* ScNbO4 (space group Pnc2), Zr on Sc's site: ML-r²SCAN with HSE06 band edges (remark: further charges may be stable) transition level above valence band (+1/0) 4.19 eV
* Mn<sub>2</sub>BiTe (space group P4/nmm): ML-r2SCAN energy of formation -0.22 eV per atom
* RbSr<sub>2</sub>AtO<sub>6</sub> (space group R-3), native O interstitial (O<sub>i</sub>): ML-HSE06 (remark: further charges may be stable) transition level above valence band (+1/0) 1.26 eV
* Ra<sub>2</sub>ZnO<sub>2</sub>I<sub>2</sub> (space group C2/m): ML-HSEsol static permittivity 10.6